Values estimated by a neural network for known or invented materials

formula, symmetry, case, method, remark, formation energy with the Fermi level at midgap [eV]
HgAg4Ge2S7, Cc, "N(S), at the allowed chemical potentials that minimize its formation energy", ML-r2SCAN with HSE06 band edges, further charges may be stable, 2.65